Machine-learning estimates, not calculations

[ML-DFT-HSE06] baddeleyite-type hafnium dioxide, Fe-Te pair (Fe(Hf)–Te(O)) (remark: shallow levels aren't counted): (3+/4+) transition level above the valence band = 1.09 eV